Cu2SiSe3 (#9) | an ML model of an optimally tuned hybrid with spin-orbit coupling | estimated electronic band gap 1.48 eV